Approximate values: calculated results with some random noise added.

For a silicon–fluorine defect pair (Si$_{\mathrm{Hf}}$–F$_{\mathrm{O}}$) in monoclinic ordered Hf$_{0.5}$Zr$_{0.5}$O$_2$ (Pc, No. 7, long-range-ordered alloy), we find the approximate HSE06 metastable transition level below conduction band (+1/0) to be about 0.09 eV.
The unrelaxed work of separation obtained with approximate r2SCAN+rVV10 for the Ag (111)/single-layer ZrS$_2$ junction is about 0.49 J/m².
Q: What is the approximate HSE06 with spin–orbit coupling hole barrier from the first layer into the second for the interface of Hg$_x$Mg$_{1-x}$S (x = 0.5) with Zn$_{0.375}$Cd$_{0.625}$S$_{0.4375}$Se$_{0.5625}$, coherently strained to (001)-oriented InP? A: -0.28 eV.
Approximate HSE06 puts the binding energy (positive if they attract) (Fermi level at the conduction band's bottom) for a hydrogen–aluminum defect pair (H$_{\mathrm{i}}$–Al$_{\mathrm{Si}}$) in β-silicon nitride at -0.6 eV.
At the approximate HSE06 level, the binding energy (positive if they attract) (between neutral defects) for a vacancy of La next to a vacancy of O in hexagonal La2O3 (P-3m1) (remark: the host may rearrange around v_La–v_O(0); the host may rearrange around v_La(0)) is 5.7 eV.
For the crystalline Hf$_3$MoC$_4$/Al$_2$O$_3$ interface, with 4.5 O/nm² at the interface (remark: a learned potential made the glass), the approximate r2SCAN unrelaxed work of separation is about 2.91 J/m².
Using approximate r2SCAN, we find that the free energy of segregation to grain boundaries for the Co(Ti) alloy at 650 K is about -0.50 eV.
As for I4/mcm KN3(112) on I41/amd TiO2(112), the conduction offset (film less substrate) with approximate r2SCAN+rVV10 with HSE06 band edges comes out at about 3.0 eV.
Within the approximate HSE06 approximation, the metastable transition level above valence band (0/-1) for a vacancy–fluorine defect pair (Va$_{\mathrm{Si}}$–F$_{\mathrm{O}}$) in tetragonal hafnium silicate (I4$_1$/amd, No. 141) (remark: the host may rearrange around F_O–v_Si(0); F_O–v_Si can rearrange into a lower defect) takes the value about 3.25 eV.
Q: What is the approximate r2SCAN+rVV10 work of separation for Fm-3m NdS(100) on I-43d Th3P4(100) (remark: this method failed a lab check: work of separation)? A: about 1.8 J/m².
For a system consisting of the S-on-Si defect in atomic layer 3 (site 3, next to 4 Si atoms) of the Si/amorphous Hf$_{0.50}$Si$_{0.50}$ junction, sample 4, the approximate HSE06 with spin–orbit coupling segregation energy from the bulk is about -1.55 eV.
Method: approximate r2SCAN+rVV10 with HSE06 band edges; property: electron barrier from the lower sheet into the upper; structure: SnS$_2$/WSe$_2$ bilayer; value: about -1.29 eV.
The entry for a zinc–calcium defect pair (Zn$_{\mathrm{Al}}$–Ca$_{\mathrm{Al}}$) in wurtzite aluminum nitride records the approximate r2SCAN lowest energy found relative to the nearest pair (charge -2, 4.37 Å apart) as about -0.32 eV.
We report the approximate r2SCAN with HSE06 band edges electron barrier for Ni3B on AlGaN2(000-1) (remark: this method failed its lab check) as about 2.34 eV.
